# Values estimated by a neural network for materials that may not exist

Compound, Symmetry, Method, Result
intermetallic MgBa, No. 194, "ML-r2SCAN, quasi-harmonic to first order", average linear CTE at 300 K (r2SCAN) 22.2 ppm/°C
Cs₃P (cesium phosphide), No. 225, "ML-r2SCAN+rVV10, quasi-harmonic to first order", average linear CTE at 300 K (r2SCAN) 34.7 ppm/°C
GaMo₃S₆ (gallium molybdenum sulfide), No. 44, ML-r2SCAN+rVV10, average linear thermal expansivity at T = 300 K 7.3 ppm/°C
NaO₈PrSe₂, No. 2, "ML-r2SCAN, quasi-harmonic to first order", average linear CTE at 300 K (r2SCAN) 16.7 ppm/°C
TiN, Fm-3m, ML-r²SCAN, average linear thermal expansivity at T = 300 K 6.9 ppm/°C
ReFe₁₅P₆₄ (rhenium iron phosphide), No. 5, ML-r²SCAN, average linear thermal expansivity at T = 300 K 6.2 ppm/°C
Cu2PbO4, P21/c, ML-r²SCAN, average linear thermal expansivity at T = 300 K 9.3 ppm/°C
AgAl7B16, P6/mmm, "ML-r2SCAN, quasi-harmonic to first order", average linear CTE at 300 K (r2SCAN) 9.4 ppm/°C
MnTcZn2, Immm, "ML-r2SCAN, quasi-harmonic to first order", average linear CTE at 300 K (r2SCAN) 12.5 ppm/°C
GeMoNbSi₃, No. 99, "ML-r2SCAN, quasi-harmonic to first order", average linear CTE at 300 K (r2SCAN) 7.7 ppm/°C
Al₃Ge₂Mg₃O₁₄Sb, No. 150, ML-r²SCAN, average linear thermal expansivity at T = 300 K 4.5 ppm/°C
AsBBe₂N₄, No. 82, "ML-r2SCAN, quasi-harmonic to first order", average linear CTE at 300 K (r2SCAN) 3.4 ppm/°C
Ca₂CuMnNi₅Ta, No. 216, ML-r²SCAN, average linear thermal expansivity at T = 300 K 13.3 ppm/°C
MoSb (molybdenum antimonide), No. 62, "ML-r2SCAN, quasi-harmonic to first order", average linear CTE at 300 K (r2SCAN) 8.5 ppm/°C
Y2AgGa3, Fmmm, "ML-r2SCAN, quasi-harmonic to first order", average linear CTE at 300 K (r2SCAN) 12.9 ppm/°C
intermetallic Zr₃Ir₄Al, No. 123, "ML-r2SCAN, quasi-harmonic to first order", average linear CTE at 300 K (r2SCAN) 8.0 ppm/°C